Estimated by a model fitted to DFT

Q: What does ML-predicted r²SCAN+rVV10 give for an Y₅Si₃(101̄0) [P6₃/mcm]/Re(101̄1) [P6₃/mmc] junction?
A: The W_sep is 4.45 J m⁻².

Q: What does ML-predicted r²SCAN+rVV10 give for a Pd₂Si(112̄1) [P6̄2m]/MoO₂(100) [P4₂/mnm] junction?
A: The W_sep is 1.45 J m⁻².

Q: What does ML-predicted r²SCAN+rVV10 give for P-3m1 PtSe2(0001) on P63mc AlN(10-10) (remark: this method failed a lab check: work of separation)?
A: The W_sep is 0.61 J m⁻².

Task: estimate the ML-predicted r²SCAN+rVV10 result for a Tm(101̄0) [P6₃/mmc]/Rb₂PtC₂(101̄0) [P3̄m1] junction (remark: this method failed a lab check: work of separation).
Answer: W_sep 0.77 J m⁻²

Q: What does ML-predicted r²SCAN+rVV10 give for a ScAuSn(100) [F4̄3m]/BaH₂(001) [Pnma] junction?
A: The W_sep is 1.22 J m⁻².

Q: What does ML-predicted r²SCAN+rVV10 give for MoSi₂(110) with a CuAu(101) overlayer (remark: this method has passed no lab check, and failed one on pairs that react)?
A: The W_sep is 2.89 J m⁻².

Task: estimate the ML-predicted r²SCAN+rVV10 result for a WSe₂(0001) [P6₃/mmc]/GaS(0001) [P6₃/mmc] junction.
Answer: W_sep 0.26 J m⁻²

Q: What does ML-predicted r²SCAN+rVV10 give for a FeAl₆(100) [Cmcm]/MgF₂(110) [P4₂/mnm] junction (remark: this method failed a lab check: work of separation)?
A: The W_sep is 0.72 J m⁻².